Estimated by a model fitted to DFT

ML-estimated HSE06 gives Hf on C's site next to interstitial Cr in C (Fd-3m) a binding energy (positive if they attract) (Hf_C(0) + Cr_i(+1) → Hf_C–Cr_i(+1)) of 1.11 eV. ML-estimated HSE06 predicts that the B_N-F_i associate in hexagonal boron nitride has a binding energy (positive if they attract) (B_N(0) + F_i(+1) → B_N–F_i(+1)) of 3.08 eV. ML-HSE06 predicts that the Nb_Si-Sb_Si associate in silicon-I has a binding energy (positive if they attract) (between neutral defects) of 0.36 eV. ML-estimated HSE06 predicts that the Mg_Hf-O_i associate in polar orthorhombic hafnia (Pca21, #29) has a binding energy (positive if they attract) (Mg_Hf(-2) + O_i(0) → Mg_Hf–O_i(-2)) of 0.54 eV. ML-HSE06 predicts that Mn on B's site next to N on As's site in cubic BAs (F-43m) has a binding energy (positive if they attract) (Mn_B(0) + N_As(0) → Mn_B–N_As(0)) of 1.08 eV. estimated HSE06 gives the Sn_Zn-Zn_i associate in wurtzite zinc(II) oxide (P63mc, #186) a binding energy (positive if they attract) (Sn_Zn(+2) + Zn_i(+2) → Sn_Zn–Zn_i(+4)) of -1.9 eV. ML-estimated HSE06 gives Al on Si's site next to interstitial H in alpha-quartz SiO2 (P3221) a binding energy (positive if they attract) (Al_Si(-1) + H_i(-1) → Al_Si–H_i(-2)) of -0.9 eV. ML-estimated HSE06 gives the C_Ge-Cu_i associate in diamond-cubic germanium (Fd-3m, #227) a binding energy (positive if they attract) (Fermi level at mid-gap) of 0.03 eV. estimated HSE06 gives the V_O-Ni_i associate in alpha-aluminum oxide (R-3c, #167) a binding energy (positive if they attract) (v_O(+2) + Ni_i(+1) → v_O–Ni_i(+3)) of -0.29 eV. estimated HSE06 gives the As_N-V_N associate in 2H-aluminum nitride a binding energy (positive if they attract) (As_N(0) + v_N(+1) → As_N–v_N(+1)) of 0.6 eV. ML-HSE06 predicts that the Hf_In-Zr_Ga associate in IGZO (P2/m, #10) (chemically ordered alloy) has a binding energy (positive if they attract) (Hf_In(+1) + Zr_Ga(+1) → Hf_In–Zr_Ga(+2)) of -0.07 eV. ML-HSE06 predicts that the V_Ga-Co_i associate in monoclinic gallium(III) oxide has a binding energy (positive if they attract) (Fermi level at the conduction band's bottom) of 2.62 eV.